Approximate values from a learned model for possibly hypothetical materials (not first-principles results)

Si(110) covered by TaRh3, with Te segregation | ML-r2SCAN with HSE06 band edges (remark: this method failed a lab check) | Schottky barrier height for electrons: 0.45 eV
3C-SiC(001) covered by ErPt3 | ML-r2SCAN with HSE06 band edges (remark: this method failed a lab check; 4f levels left out) | Schottky barrier height for electrons: 0.67 eV